Estimates, from a fitted model

Columns: ML-estimated band-gap energy [eV]; ML-estimated Young's modulus [GPa]
YbMg$_2$Bi$_{1.94}$Sb$_{0.06}$ 0.23 58
Ba2Zn10Hg3P2S20 2.7 62
NaDy0.2Y0.8Se2 [R-3m] 3.1 65
CaNiPt$_2$O$_6$ 1.7 182
PSnS 1.1 57
In$_2$MgCdS$_5$ 2.7 58
Sb$_3$CeZn$_3$ 0.14 72
Ba3.84Ca0.16As2.6 [I-43d] 0.9 41.2
Sr$_{0.28}$Ca$_{0.72}$TiO$_3$ 3.3 257
Zn3HgO4 2.3 81
K$_2$Nd$_2$ZnSe$_5$ 2.4 48.3
Ga$_{0.6}$Al$_{1.4}$HgSe$_4$ 2.3 54
KCeP$_2$S$_6$ 2.5 35.7
CuAl$_{0.34}$Ga$_{0.66}$Te$_2$ [I$\bar{4}$2d, no. 122] 1.5 64
InSb$_2$ClO$_4$ 2.8 75
Dy$_{0.3}$Ho$_{0.7}$AsTe 0.48 101
KV(CuS2)2 1.5 38.6
Ti$_{0.3}$Hf$_{2.7}$N$_4$ 1.7 336
Rb2DyCu3Se4 1.7 52
In0.2Al1.8Se3 3.0 51
Cs$_2$In$_{0.05}$Sn$_{0.95}$Br$_{5.95}$ 2.8 14.2
Zr$_{0.87}$Ti$_{0.13}$O$_2$ 4.1 232
Ge$_2$Sb$_{1.6}$As$_{0.4}$S$_5$ 1.9 39.2
PtMo$_3$Se$_7$I$_6$ 0.9 24.9
Sc0.09Ga0.91N 3.4 242
NaMg4H13Os2 [P63/mmc] 3.2 97
LaMoN3 1.1 190
GaBiS$_3$ 1.8 47.2
KCoSbS3 1.4 32.6
Cu6PS5Br0.5I0.5 2.2 67
Cd$_2$Fe$_{0.03}$Bi$_{0.97}$VO$_6$ 2.6 82
Ba$_2$YGa$_{0.1}$In$_{0.9}$Se$_5$ 2.3 57